At the ML-r2SCAN+rVV10 level, Ge and Sb on each other's sites in Sb2GeSe2 (C2/m) (charge: 0) shows an energy cost of swapping two nearby atoms of 0.43 eV.

At the ML-DFT (r2SCAN) level, Ir and Sb on each other's sites in IrSb2O5 (C2/c) (charge: 0) shows an energy cost of swapping two nearby atoms of 2.73 eV.

At the ML-DFT (r2SCAN) level, Al and Mo on each other's sites in MoAl2O6 (P42/mnm) (charge: 0) shows an energy cost of swapping two nearby atoms of 1.33 eV.

According to ML-DFT (r2SCAN), Sb and W on each other's sites in WSb2O6 (Aea2) (charge: 0) has an energy cost of swapping two nearby atoms of 1.65 eV.

At the ML-DFT (r2SCAN) level, Se and Hf on each other's sites in HfLi2Se3 (C2/m) (charge: 0) shows an energy cost of swapping two nearby atoms of 6.47 eV.

According to ML-DFT (r2SCAN), Hf and Si on each other's sites in Hf5Si3B (P63/mcm) (charge: 0) has an energy cost of swapping two nearby atoms of 4.43 eV.

At the ML-DFT (r2SCAN) level, Mn and Y on each other's sites in MnY2N3 (Immm) (charge: 0) shows an energy cost of swapping two nearby atoms of 3.51 eV.

At the ML-r2SCAN+rVV10 level, Ti and Se on each other's sites in NiTiCs2Se4S2 (P-1) (charge: 0) shows an energy cost of swapping two nearby atoms of 3.33 eV.

At the ML-DFT (r2SCAN) level, Au and Zn on each other's sites in Au2ZnF8 (P21/c) (charge: 0) shows an energy cost of swapping two nearby atoms of 1.98 eV.

At the ML-DFT (r2SCAN) level, Ag and Ca on each other's sites in Ag2Zn6Al7Ca (I41md) (charge: 0) shows an energy cost of swapping two nearby atoms of 1.55 eV.

According to ML-DFT (r2SCAN), Ga and Mg on each other's sites in GaNi4Mg (F-43m) (charge: 0) has an energy cost of swapping two nearby atoms of 0.40 eV.

According to ML-DFT (r2SCAN), Te and Se on each other's sites in Sr12Te9Se2S (C2/c) (charge: 0) has an energy cost of swapping two nearby atoms of -0.04 eV.